These calculated values have been blurred a little, so none is exact

* polar orthorhombic HfO2, Fe interstitial in the +3 charge state, unpaired electrons: 1: approximate r2SCAN (remark: If the spin changes on the way, to 5 unpaired electrons, the barrier in r2SCAN could be as low as 2.20 eV; If the spin changes on the way, to 5 unpaired electrons, the barrier in HSE06 could be as low as 2.04 eV; If the spin changes on the way, to 3 unpaired electrons, the barrier in r2SCAN in the smaller cell could be as low as 2.30 eV) migration barrier (along [0 0 1]) 3.28 eV
* β-Ga2O3, nearest-neighbor pair of an extra, interstitial O atom and In on the Ga site: approximate HSE06 (remark: the host may rearrange around In_Ga–O_i(+2)) binding energy (positive if they attract) (In_Ga(0) + O_i(+1) + h⁺ → In_Ga–O_i(+2)) 0.56 eV
* alpha-Al2O3, C on the Al site paired with a missing Al atom: approximate HSE06 (remark: v_Al can rearrange into a lower defect) fixed-charge binding energy (q = -2) 2.24 eV
* monoclinic ZrO2, Ga-on-Zr substitution paired with a single Nb atom replacing Zr at nearest-neighbour distance: approximate HSE06 (remark: the host may rearrange around Ga_Zr–Nb_Zr(+2)) energy of the +2/+1 transition above the valence band top 0.36 eV
* 4H-SiC, nearest-neighbour pair of substitutional Mg on the Si site and the Ga_Si substitutional defect: approximate HSE06 pair binding energy (Ga_Si(-1) + Mg_Si(0) → Ga_Si–Mg_Si(-1)) -0.36 eV
* wurtzite AlN, Be on Al's site next to Mg on Al's site: approximate HSE06 transition level above valence band (-1/-2) 1.61 eV
* 2H-MoS2, nearest-neighbor pair of a chlorine atom occupying a sulfur site and a C_S substitution: approximate HSE06 transition level above valence band (+1/0) 0.27 eV
* Cu2O (Pn-3m), Cl_O-V_O pair: approximate HSE06 0/-1 level, VBM-referenced 0.82 eV
* BN (F-43m), complex of C on the B site and an extra, interstitial H atom: approximate HSE06 thermodynamic +2/+1 level above the valence band 1.38 eV
* SiGe (F-43m), Na migration by the interstitial mechanism, ordered zinc-blende, charge +1: approximate r2SCAN energy barrier for diffusion (excluding formation) (in all three dimensions) 0.91 eV
* wurtzite ZnO (P63mc), O monovacancy as a nearest neighbour of a single H interstitial: approximate HSE06 (remark: the atom fills the vacancy) charge-neutral pair binding energy 0.95 eV
* wurtzite GaN, Cd substituting for Ga paired with Ge replacing a Ga atom: approximate HSE06 charge-neutral pair binding energy 3.23 eV
* Hf0.5Zr0.5O2 in hafnia's polar orthorhombic form, with Hf and Zr in alternate (001) planes, Al at a site normally held by Zr immediately neighbouring Sc substituting for Hf: approximate HSE06 (remark: Al_Zr–Sc_Hf can rearrange into a lower defect) pair binding energy for a Fermi level at mid-gap 0.04 eV
* sinoite (Si2N2O), B atom occupying a Si site next to C substituting for N: approximate HSE06 (remark: B_Si–C_N(+2) has rearranged away from the named sites; the host may rearrange around B_Si–C_N(+2); B_Si–C_N can rearrange into a lower defect) transition level above valence band (+2/0) 0.24 eV
* bixbyite Y2O3, O_i interstitial: approximate HSE06 thermodynamic +2/+1 level above the valence band 0.83 eV
* rock-salt MgO, nearest-neighbor pair of substitutional N on the O sublattice and Ga substituting for Mg: approximate HSE06 pair binding energy at total charge +2 -0.43 eV
* CuAu-I ordered InGaAs2 (P-4m2), Si replacing a Ga atom next to a missing As atom, an ordered alloy: approximate HSE06 binding energy (positive if they attract) (Fermi level at the conduction band's bottom) -0.02 eV
* hcp Co, vacancy-mediated Ti_Co (V_Co partner): approximate r2SCAN rate-limiting migration barrier (in all three dimensions) 0.78 eV
* C (Fd-3m), vacancy-mediated B_C (V_C partner), q = -1, diamond-cubic, unpaired electrons: 2: approximate r2SCAN kinetic barrier to long-range diffusion (in all three dimensions) 3.64 eV
* diamond cubic Si (Fd-3m), N_Si substitutional defect and Ge at a site normally held by Si side by side: approximate HSE06 binding energy of the +1 complex 0.18 eV
* bulk 2H-WSe2, single W vacancy and N on the Se sublattice side by side: approximate HSE06 complex binding energy, N_Se(-1) + v_W(-2) → N_Se–v_W(-3) -0.77 eV
* α-quartz SiO2, extra F atom between lattice sites and substitutional N on the O site on neighbouring sites: approximate HSE06 (remark: N_O–F_i can rearrange into a lower defect; F_i can rearrange into a lower defect) binding energy (positive if they attract) (between neutral defects) 3.02 eV
* rhombohedral LaAlO3, V_Al-V_O complex: approximate HSE06 (remark: the host may rearrange around v_Al–v_O(+3); the host may rearrange around v_Al–v_O(+2)) energy of the +3/+2 transition above the valence band top 0.49 eV
* hafnon, HfSiO4, +4 state of interstitial C atoms: approximate r2SCAN hopping barrier for long-range diffusion (along [0 0 1]) 2.02 eV